RbCa23BiTi3O32 in #42 was studied in ML-r²SCAN0, where its E_f equals -3.1 eV/atom. Within ML-r2SCAN, amorphous SiO2/HfO2 with a mixed-oxide dipole layer (75% Na, 25% Sc) (remark: a learned potential made the glass; this method failed a lab check; the HfO2 is largely crystalline) is found to have a ΔVt of -1.31 V.